Machine-learning estimates, not calculations

## cubic ZrRh₃(110) on cubic SrF₂(110)
ML-r²SCAN+rVV10 results
remark: this method failed a lab check: work of separation
separation work: 1.41 J/m2

## hexagonal Ti₅Si₃(101̄0) on α-Ti₂Se(100)
ML-r²SCAN+rVV10 results
separation work: 3.34 J/m2

## cubic TiW(111) [bcc (111)] on fluorite CaF₂(111)
ML-r²SCAN+rVV10 results
remark: this method failed a lab check: work of separation
separation work: 1.16 J/m2

## orthorhombic TiSi(110) on cubic ZrB₁₂(100)
ML-r²SCAN+rVV10 results
separation work: 3.13 J/m2

## R-3c GaF3(01-12) on Pnnm PtO2(110)
ML-r²SCAN+rVV10 results
separation work: 0.8 J/m2

## hexagonal MgB₂(101̄1) on TiO₂(110) [P4₂/mnm]
ML-r²SCAN+rVV10 results
remark: this method failed a lab check: work of separation
separation work: 1.49 J/m2

## cubic ZrIr₃(100) on hexagonal PtSn(101̄1)
ML-r²SCAN+rVV10 results
separation work: 3.66 J/m2

## Pm-3m LiTl(110) on Fddd TiGe2(111)
ML-r²SCAN+rVV10 results
separation work: 1.19 J/m2

## Pnnm PtGe2(010) on Pnma LaYO3(110)
ML-r²SCAN+rVV10 results
remark: this method failed a lab check: work of separation
separation work: 1.06 J/m2

## orthorhombic IrGe(001) on cubic AlP(100)
ML-r²SCAN+rVV10 results
remark: this method failed a lab check: work of separation
separation work: 2.35 J/m2

## P4/nmm BiOF(001) on Fd-3m Y2Ti2O7(100)
ML-r²SCAN+rVV10 results
separation work: 0.69 J/m2

## W(110) on SiC(11−20) (4H structure)
ML-r²SCAN+rVV10 results
remark: this method failed its lab check
ideal work of separation (W_sep): 4.27 J/m2

## bcc Na(100) on cubic ZrMo₂(110)
ML-r²SCAN+rVV10 results
separation work: 1.35 J/m2

## hcp Er(101̄1) on hexagonal Zr₅Al₃C(101̄1)
ML-r²SCAN+rVV10 results
separation work: 2.95 J/m2

## orthorhombic CoGe₂(111) on orthorhombic SrRuO₃(010)
ML-r²SCAN+rVV10 results
separation work: 2.34 J/m2

## trigonal Sm₂O₂S(0001) on monoclinic Y₂Si₂O₇(110)
ML-r²SCAN+rVV10 results
separation work: 1.75 J/m2

## Fm-3m Pt(110) on Pnma Co2Si(100)
ML-r²SCAN+rVV10 results
separation work: 4.62 J/m2

## cubic V₃Sb(110) on bcc Cr(110)
ML-r²SCAN+rVV10 results
separation work: 4.52 J/m2

## bcc Nb(110) on cubic BeS(111)B
ML-r²SCAN+rVV10 results
remark: this method failed a lab check: work of separation
separation work: 1.65 J/m2

## Pm-3m NiAl(111) on Fm-3m SrCl2(110)
ML-r²SCAN+rVV10 results
remark: this method failed a lab check: work of separation
separation work: 0.76 J/m2

## P21/m TiS3(001) on Fm-3m YN(100)
ML-r²SCAN+rVV10 results
separation work: 0.79 J/m2

## tetragonal MnPd(001) on L12 ScRh₃(100)
ML-r²SCAN+rVV10 results
separation work: 5.35 J/m2

## monoclinic Ga₄GeO₈(001) on defect chalcopyrite ZnIn₂Te₄(100)
ML-r²SCAN+rVV10 results
separation work: 0.32 J/m2

## trigonal Ta₂C(0001) on hexagonal MoN(112̄0)
ML-r²SCAN+rVV10 results
separation work: 4.57 J/m2